Machine-learning estimates, not calculations

Calculations on the Mo5Ge3(101) [I4/mcm]/Ti3Ge(101) [I-4] interface with surrogate r2SCAN+rVV10 yield a work of separation of 4.2 J/m². Calculations on I-42d AgAlTe2(101) on F-43m ZrCoBi(110) with surrogate r2SCAN+rVV10 yield a work of separation of 1.3 J/m².